Surrogate-model predictions (not calculations).

Formula; Method; Remark; Electron barrier [eV]
CaPtF6(10-11) contacted by YGe3(010); ML-r2SCAN+rVV10 with HSE06 band edges; this method failed a lab check; 1.08
SrO(100) contacted by CoB(001); ML-r2SCAN+rVV10 with HSE06 band edges; this method failed a lab check; 1.81
Cu2O(111) contacted by Cu(111); ML-r2SCAN+rVV10 with HSE06 band edges; this method failed a lab check; 0.87
BaWO4(112) contacted by Y2C(10-14), lattice match 4; ML-r2SCAN+rVV10 with HSE06 band edges; this method failed a lab check; 0.78
Fm-3m NbC(100) on R-3m Bi2Te2Se(0001); ML-r2SCAN+rVV10 with HSE06 band edges; this method failed a lab check; -0.94
ZnTiO3(0001) contacted by YPt3(111); ML-r2SCAN+rVV10 with HSE06 band edges; this method failed a lab check; 1.12
MgCl2(0001) contacted by TaB2(10-12); ML-r2SCAN+rVV10 with HSE06 band edges; this method failed a lab check; 1.21
Fm-3m Au(111) on P-43n Ag3PO4(100); ML-r2SCAN+rVV10 with HSE06 band edges; this method failed a lab check; 0.70
Pm-3m AuZn(110) on Pbcm PbO(100); ML-r2SCAN+rVV10 with HSE06 band edges; this method failed a lab check; 1.42
La2SiO5(10-1) contacted by TiC(100); ML-r2SCAN+rVV10 with HSE06 band edges; this method failed a lab check; 3.05
Fm-3m ZrN(100) on P3121 BeF2(10-11); ML-r2SCAN+rVV10 with HSE06 band edges; this method failed a lab check; 2.43
AlSb(110) contacted by Nb2Se3(10-1); ML-r2SCAN+rVV10 with HSE06 band edges; this method failed a lab check; 1.08
AgAlTe2(110) contacted by Mg(10-11), lattice match 3; ML-r2SCAN+rVV10 with HSE06 band edges; this method failed a lab check; 0.83
GaTe(20-1) contacted by Ti5Si3(10-10); ML-r2SCAN+rVV10 with HSE06 band edges; this method failed a lab check; 1.08
ZnTe(110) contacted by LaRh(010); ML-r2SCAN+rVV10 with HSE06 band edges; this method failed a lab check; 1.01
NiSi3P4(100) contacted by Ag(100), lattice match 2; ML-r2SCAN+rVV10 with HSE06 band edges; this method failed a lab check; 0.64